| Crystal | Space group | Theory | Surface energy σ [J/m²] |
|---|---|---|---|
| BaSc4Te6(100) surface | #10 | ML-DFT-r2SCAN | 0.42 |